AgSr₃ (Pnma, #62), (0 1 1) facet / ML-DFT (r2SCAN) / WF 2.6 eV
Au(110) contact to ZrSe₂ monolayer / ML-r2SCAN+rVV10 with HSE06 band edges (remark: this method failed a lab check) / n-SBH 0.3 eV
F₆LiMgV (P4₂nm, #102), calculated at 300 K / ML-r2SCAN+U / isotope-pure lattice thermal conductivity (LTC) 5 W/m-K
CoNa₅O₂Se (P4/mmm, #123) / ML-DFT (r2SCAN) / mh* 30 mₑ
Ga₈NbZr₃ (R3m, #160) / ML-DFT (r2SCAN) / unscreened plasma frequency 3.3 eV
PtZn on AlAs(110) / ML-r2SCAN with HSE06 band edges (remark: this method failed a lab check) / n-SBH 0.9 eV
Pbam Ca₂SnO₄(010) grown on R-3m NaInSe₂(10-14) / ML-r2SCAN+rVV10 with HSE06 band edges / VBO (Ca₂SnO₄ − NaInSe₂) -1.6 eV
Hf₂NbZn (P4/mmm, #123) / ML-DFT (r2SCAN) / predicted electronic band gap 0.0 eV
glassy Zr–W–Hf–O (11.6 at.% Zr, 10.7 at.% W, 7.4 at.% Hf and 70.2 at.% O) / ML-r2SCAN+rVV10 (remark: a learned potential made the glass) / elastic modulus (E) 81 GPa
scheelite-structured CaWO₄(112) covered by Ce(001) / ML-r2SCAN+rVV10 with HSE06 band edges / n-SBH 0.8 eV
C₁₂H₁₈Ta₂O₂ (P2₁/c, #14) / ML-r2SCAN+rVV10 / mh* 5 mₑ
W host with Pt solute at T = 400 K / ML-DFT (r2SCAN) / grain-boundary segregation free energy ΔG_seg -1.7 eV